Estimates, from a fitted model

Columns: ML-estimated band gap [eV]; ML-estimated bulk modulus B [GPa]; ML-estimated average atomic volume [Å³ per atom]
ErGaO3 is 4.89, 186, 11.82
Hg2SiTe4 is 1.00, 31.3, 31.4
RbYHgSe3 is 2.44, 30.8, 29.2
MnTlCuBS5 is 1.41, 38.2, 20.2
Na0.05Li0.95TaO3 is 4.52, 140, 10.67
Sc3ZnAgO6 is 4.06, 156, 12.44
Mg0.97Fe1.93Cu0.05O4 is 1.83, 164, 10.56
KCe0.4Pr0.6S2 is 2.35, 41.8, 28.2
BaLi2GeO4 is 5.62, 79, 12.96
Na0.49H0.01GePb1.75S4 is 2.05, 32.5, 24.6
Sm1.9Y0.1MnNiO6 is 1.60, 174, 11.24
CsGaHgS3 is 2.88, 26.1, 28.2
Si0.94Sn0.06B3 is 1.98, 146, 10.47
RbDy1.8Y0.2Ag3Te5 is 1.19, 35.5, 30.3
AlGa3Bi2Se9 is 1.49, 33.2, 26.2
Sm0.37Sr0.63MnO3 (P2/c) is 1.40, 159, 11.45
OsSi4P4 is 1.78, 129, 16.57
In0.95Ga0.05P is 1.43, 69, 25.1
Sr0.3Sn0.7Te (Fm-3m) is 0.61, 38.4, 33.0
Rb2Bi8S13 is 1.06, 32.8, 27.2
STi2O5 is 2.41, 71, 12.60
Sc1.7Ga0.3W3O12 is 4.40, 48.3, 17.15
CuH2C2N4 is 2.87, 20.0, 10.72
CuTaPO2 is 1.13, 143, 12.83
CuTe0.2S0.8 is 1.03, 69, 17.67
CuAs(TaO3)2 is 2.01, 144, 12.47
SCaO3 is 5.92, 57, 13.44
GdMg2O4 is 5.51, 137, 11.68
InSb0.4P0.6 is 0.60, 60, 28.7
Sr4TbFe2B3O13 is 2.37, 125, 12.11
Mg0.4Cd0.6SrO2 is 3.39, 108, 14.32
Zn4.56GaSn0.44O7 is 3.05, 150, 11.74